A fitted model's guesses for materials that may not exist.

ML-r2SCAN+rVV10 gives bilayer VCl3 (remark: this method failed a lab check) an interfacial work of separation of 0.20 J m-2.
ML-r2SCAN with HSE06 band edges gives the SiGe(100)/Zr2Pd interface (remark: this method failed a lab check) an electron barrier height of 0.5 eV.
ML-hybrid DFT (HSE06) gives RuGa3 (Imm2) a predicted band-gap energy of 0.3 eV.
ML-r2SCAN+U, with HSE06's ε∞ gives ZnMnAs2O7 (#14) a static ε_r of 9.